Learned estimates of DFT results for known or invented materials (not first-principles results):

| Crystal | Symmetry | Functional | Result |
|---|---|---|---|
| Sr3NP | P21/c | ML-r2SCAN and r2SCAN+rVV10 | ion-clamped dielectric constant 7.02 |
| Ca10Si2Ge3Se20 | P-1 | ML-r²SCAN | ion-clamped dielectric constant 6.03 |
| Ca4PtTi3Si4O20 | P-1 | ML-PBE0 | ion-clamped dielectric constant 3.71 |
| Gd2WO6 | C2/c | ML-PBEsol+U | ion-clamped dielectric constant 4.81 |
| ThCuAgF7 | C2/c | ML-HSE06 | ion-clamped dielectric constant 2.48 |
| MgTiP2O8 | Cmm2 | ML-r²SCAN | electronic part of the relative permittivity at the r²SCAN level 3.45 |
| SnRe2O8 | P-3m1 | ML-r²SCAN | electronic part of the relative permittivity at the r²SCAN level 3.47 |
| Ca12Al7InP16 | P-1 | ML-HSE06 | ion-clamped dielectric constant 7.59 |